{"formula": "Al0.0625Ga0.9375As0.6875P0.3125/AlAs0.3125P0.0625Sb0.625 on AlAs0.66Sb0.34(110)", "xc": "ML-HSE06 with spin–orbit coupling", "remark": "this method failed a lab check", "E_c(second layer) - E_c(first layer) [eV]": 0.43}
{"formula": "orthorhombic YMo4N5", "sg": "Pca2_1", "case": "neutral N vacancy defect (Vac_N), in the nitrogen-rich limit", "xc": "ML-PBEsol", "formation enthalpy [eV]": 1.76}
{"formula": "silicon strontium oxynitride glass (Si0.66Sr0.34O1.048N0.408)", "xc": "an ML model of a learned potential", "density [g/cc]": 3.33}
{"formula": "tetragonal Sc12In3Sn", "sg": "P4/mmm", "xc": "ML-r2SCAN", "plasma frequency ω_p [eV]": 2.48}
{"formula": "In", "sg": "P63/mmc", "case": "dilute Mn solute", "xc": "ML-r2SCAN", "enthalpy of solution from the pure element [eV]": 0.53}
{"formula": "Ta(110) on top of matlockite-type BiOCl(001)", "xc": "ML-r²SCAN+rVV10", "remark": "this method failed a lab check", "work of interfacial separation per unit area [J m-2]": 0.81}
{"formula": "HfSeO (2L)", "xc": "ML-r²SCAN+rVV10", "remark": "this method failed a lab check", "separation work [J m-2]": 0.340}
{"formula": "Fe0.56Ni0.32Ta0.12 glass", "xc": "ML-r2SCAN", "remark": "a learned potential made the glass", "ΔE_f [eV per atom]": 0.06}
{"formula": "tetragonal elemental silicon", "sg": "I4_1/amd", "case": "dilute Ti impurity", "xc": "ML-r2SCAN", "enthalpy of solution from the pure element [eV]": 0.03}
{"formula": "1L Sb2Te3 on an Ag(111) electrode", "xc": "ML-r²SCAN+rVV10 with HSE06 band edges", "remark": "this method failed a lab check", "electron barrier height [eV]": -0.32}
{"formula": "film of ScS(100) on AgYTe2(001)", "xc": "ML-r²SCAN+rVV10 with HSE06 band edges", "remark": "this method failed a lab check", "electron barrier height [eV]": 0.18}
{"formula": "Zr2Cu on AlN(0001)", "xc": "ML-r²SCAN with HSE06 band edges", "remark": "this method failed a lab check", "electron barrier height [eV]": 2.87}
{"formula": "cubic ScTi3O (111)", "sg": "Pm-3m", "xc": "ML-r2SCAN", "γ_surf [J m-2]": 1.70}
{"formula": "orthorhombic molybdenum monoboride", "sg": "Cmcm", "xc": "ML-r2SCAN", "plasma energy ħω_p (r2SCAN) [eV]": 6.97}
{"formula": "RuAl(110) on top of rutile-type ZnF2(110)", "xc": "ML-r²SCAN+rVV10", "remark": "this method failed a lab check", "work of interfacial separation per unit area [J m-2]": 0.82}
{"formula": "orthorhombic La8Sc3Zn6Fe5", "sg": "Pmmm", "xc": "ML-r2SCAN", "estimated band gap E_g [eV]": 0.00}